Estimates for ideal, clean interfaces

{"formula": "C2/m NbTe2(20-1) on P21/m Ir4Si5(100)", "xc": "estimated r2SCAN+rVV10", "work per unit area to separate the interface into two free surfaces [J/m2]": 1.15}
{"formula": "C15 YRh₂(111)/rhombohedral nickel carbide (101̄4)", "xc": "estimated r2SCAN+rVV10", "work per unit area to separate the interface into two free surfaces [J/m2]": 4.07}
{"formula": "fcc copper(111)/tetragonal titanium diantimonide (101)", "xc": "estimated r2SCAN+rVV10", "work per unit area to separate the interface into two free surfaces [J/m2]": 2.15}
{"formula": "tantalum(110) in contact with molybdenum mononitride (0001) (δ-MoN type)", "xc": "estimated r2SCAN+rVV10", "remark": "this method has passed no lab check, and failed one on pairs that react", "reversible work per unit area to separate the interface into two free surfaces [J/m2]": 5.47}
{"formula": "P6/mmm ScB2(0001) on P63/mmc CaIn2P2(0001)", "xc": "estimated r2SCAN+rVV10", "remark": "this method failed a lab check: work of separation", "work per unit area to separate the interface into two free surfaces [J/m2]": 2.52}
{"formula": "P-6m2 TaN(10-10) on I41/amd WB(112)", "xc": "estimated r2SCAN+rVV10", "work per unit area to separate the interface into two free surfaces [J/m2]": 2.24}
{"formula": "tetragonal tin(110)/hexagonal Ti₂AlC(0001)", "xc": "estimated r2SCAN+rVV10", "work per unit area to separate the interface into two free surfaces [J/m2]": 3.26}
{"formula": "tetragonal thorium oxytelluride (001)/tetragonal lead tetrafluoride (001)", "xc": "estimated r2SCAN+rVV10", "work per unit area to separate the interface into two free surfaces [J/m2]": 1.58}